ML-r2SCAN+rVV10 predicts that monoclinic Si2Te5 in C2/m, monoclinic (remark: without LO-TO splitting) has a top zone-centre optical mode of 409 cm-1.